Predictions of a model fitted to DFT for real and hypothetical materials (not calculations)

antiferroelectric potassium cyanide, (0 1 0) slab, from the bulk band edges by ML-r²SCAN => ionization potential 6.6 eV